Machine-learning estimates, not calculations

crystal & case & functional & binding energy (positive if they attract) (Te_O(+2) + Na_i(+1) → Te_O–Na_i(+3)) [eV] \\
\hline
monoclinic HfO$_{2}$ & tellurium-sodium pair (Te$_\text{O}$–Na$_\text{i}$) & ML-predicted HSE06 hybrid DFT & -0.06 \\